Machine-learning estimates, not calculations

hcp Er(0001) deposited on L12 ScRh3(111) was studied in estimated r²SCAN+rVV10, where its interfacial work of separation equals 3.94 J/m^2. Within estimated r²SCAN+rVV10, CuAu(101) bonded to TiSi(001) (FeB type) (remark: this method has passed no lab check, and failed one on pairs that react) is found to have an interfacial work of separation of 2.79 J/m^2. Within estimated r²SCAN+rVV10, cubic GaP(110) deposited on tetragonal Bi2O2Se(112) is found to have an interfacial work of separation of 0.74 J/m^2. Within estimated r²SCAN+rVV10, TaN(10-10) (P-6m2) deposited on anti-PbCl2-type Cs2S(100) (remark: this method failed a lab check: work of separation) is found to have an interfacial work of separation of 0.56 J/m^2. I4mm Pb2ZrTiO6(110) [perovskite (100)] on F-43m ZnSe(110) was studied in estimated r²SCAN+rVV10, where its interfacial work of separation equals 0.67 J/m^2. Fm-3m Ca(100) on Fd-3m MgCu2(100) was studied in estimated r²SCAN+rVV10, where its interfacial work of separation equals 1.91 J/m^2. P4/mmm FePt(100) on Pbam Ru5Si3(110) was studied in estimated r²SCAN+rVV10, where its interfacial work of separation equals 4.32 J/m^2. Fm-3m TaN(100) on Cmce Ba2PdF6(100) was studied in estimated r²SCAN+rVV10 (remark: this method failed a lab check: work of separation), where its interfacial work of separation equals 1.64 J/m^2. K(110) bonded to Sn-ended Zr2SnC(0001) (211 MAX type) was studied in estimated r²SCAN+rVV10 (remark: this method has passed no lab check, and failed one on pairs that react), where its interfacial work of separation equals 1.42 J/m^2. L12 VIr3(100) deposited on defect chalcopyrite ZnAl2Se4(100) was studied in estimated r²SCAN+rVV10 (remark: this method failed a lab check: work of separation), where its interfacial work of separation equals 2.53 J/m^2. Within estimated r²SCAN+rVV10, hexagonal ZnO(10-10) deposited on orthorhombic SrCaSn(100) is found to have an interfacial work of separation of 1.7 J/m^2. kesterite Cu2ZnGeTe4(001) deposited on tetragonal HgI2(001) was studied in estimated r²SCAN+rVV10, where its interfacial work of separation equals 0.28 J/m^2. Within estimated r²SCAN+rVV10, I4/mcm Cr5B3(101) on F-43m GaAs(100) (remark: this method failed a lab check: work of separation) is found to have an interfacial work of separation of 3.36 J/m^2. Fm-3m Au(111) on P63/mmc BaAgP(0001) was studied in estimated r²SCAN+rVV10 (remark: this method failed a lab check: work of separation), where its interfacial work of separation equals 1.02 J/m^2. tetragonal CuAl2(110) deposited on fcc Rh(111) was studied in estimated r²SCAN+rVV10, where its interfacial work of separation equals 4.77 J/m^2. fcc Au(111) deposited on tetragonal Ba2ZrO4(110) was studied in estimated r²SCAN+rVV10 (remark: this method failed a lab check: work of separation), where its interfacial work of separation equals 0.86 J/m^2.